{"formula": "Co1 Na1 O6 W1 Y1", "sg": "P21, monoclinic", "xc": "ML-HSE06 with spin-orbit coupling where it matters, averaged at 300 K, over all directions", "average effective mass of holes with the HSE06 hybrid functional [m0]": 7.1}
{"formula": "K4VSnRhO7", "sg": "Pbca", "xc": "ML-r2SCAN", "estimated energy gap [eV]": 1.92}
{"formula": "Ir(111) on TiO2-ended SrTiO3(001) (cubic perovskite structure)", "xc": "ML-r²SCAN+rVV10 with HSE06 band edges", "barrier height Φ_Bn [eV]": 0.64}
{"formula": "Li1 Pb4 Pd1", "sg": "P-62m, hexagonal", "case": "(21-31)-oriented surface", "xc": "ML-r²SCAN+rVV10", "workfunction [eV]": 3.84}
{"formula": "Ni2CoPt", "sg": "R-3m", "case": "(10-14) surface", "xc": "ML-r2SCAN", "workfunction [eV]": 4.90}
{"formula": "interface between a-Si0.8Ca0.2O1.8 and GaN", "xc": "ML-r²SCAN with hybrid band edges", "remark": "a learned potential made the glass; this method failed a lab check", "E_c(Si0.8Ca0.2O1.8) - E_c(GaN) [eV]": 3.57}
{"formula": "C32H32N2O3", "sg": "C2, monoclinic", "case": "absolute temperature 300 K", "xc": "ML-r²SCAN+rVV10", "lattice thermal conductivity κ_l in the absence of isotopic disorder [W m-1 K-1]": 1.34}
{"formula": "Ra2HfTiO6", "sg": "Fm-3m", "xc": "ML-HSE06", "estimated energy gap [eV]": 3.94}
{"formula": "a-ZrLaOxNy (Zr:La = 69:31, O:N = 73:27)", "xc": "ML-r²SCAN+rVV10", "remark": "a learned potential made the glass", "density [g/cm³]": 5.74}
{"formula": "F5 Pd1 Tl1", "sg": "P212121, orthorhombic", "xc": "ML-r2SCAN", "valence-band hole effective mass [m0]": 4.4}
{"formula": "SCaAg2In2", "sg": "P-3m1", "xc": "ML-r2SCAN", "K_0 [GPa]": 54}
{"formula": "V2Ga5 on N-terminated diamond(001)", "xc": "ML-r²SCAN with HSE06 band edges", "remark": "this method failed a lab check", "barrier height Φ_Bn [eV]": 3.26}
{"formula": "CHS", "sg": "P-1, triclinic", "xc": "ML-r²SCAN+rVV10", "effective mass of electrons [m0]": 1.72}
{"formula": "a-Al2O3–crystalline Y3MoC4 interface", "xc": "ML-r2SCAN", "remark": "a learned potential made the glass; this method failed a lab check", "WF_eff [eV]": 3.46}
{"formula": "Ni1 O4 Sr3", "sg": "C2/m, monoclinic", "case": "absolute temperature 300 K", "xc": "ML-r²SCAN+U", "lattice thermal conductivity κ_l in the absence of isotopic disorder [W m-1 K-1]": 3.8}
{"formula": "Sc8Cu2Zn", "sg": "C2/m", "xc": "ML-r2SCAN", "ω_p [eV]": 1.56}